# Neural-network predictions (not simulated directly)

When Mn5Sb4 (No. 87) is calculated with ML-DFT (r2SCAN), the rms band velocity at the Fermi level is 4.2 ×10⁵ m/s.
When SrYAu2 (No. 123) is calculated with ML-DFT (r2SCAN), the volume-normalized absorption cross section of a small nanosphere in water (400–700 nm) is 32 μm²/μm³.
When CaSiI6 (No. 148) is calculated with ML-r2SCAN shifted to the HSE06 gap, the direct-transition absorption onset at α = 1 × 10⁴ cm⁻¹ is 2.4 eV.
We ran ML-DFT (r2SCAN) on Zr(CO3)2 (zirconium(IV) carbonate) (No. 14) and found that its isochoric specific heat capacity (298 K) is 0.63 J/(g K).
When Ti4SnC3 (P63/mmc) is calculated with ML-DFT (r2SCAN), the interband contribution to ε_2 at 2 eV is 21.
When Co2W3Mo (C2/m) is calculated with ML-DFT (r2SCAN), the lowest-energy plasmon is 17 eV.
We ran ML-DFT (r2SCAN) on Lu4Be12Ni4AgAu3 (No. 8) and found that its speed of longitudinal sound waves is 4.8 km/s.
When Ca2In2O7 (No. 141) is calculated with ML-r2SCAN+U, the electron effective mass along c is 2.0 mₑ.
We ran ML-DFT (r2SCAN) on amorphous Ni7Ge63Si30 (remark: a learned potential made the glass) and found that its average nearest-neighbor bond length is 2.49 Å.
When Y5Co4Ru (No. 123) is calculated with ML-DFT (r2SCAN), the mean imaginary dielectric constant ε₂ due to interband transitions at wavelengths of 800 to 2500 nm is 28.
When SrBeSbF (P4/nmm) is calculated with ML-r2SCAN shifted to the HSE06 gap, the refractive index along the c axis at 589 nm is 2.8.
When Co7Ge3 (No. 12) is calculated with ML-DFT (r2SCAN), the density is 9 g cm⁻³.